Values estimated by a neural network (not calculations).

Compound  Symmetry  Functional  Plasma frequency ωp [eV]
Ti3CoS  P21/m  ML-r²SCAN  2.10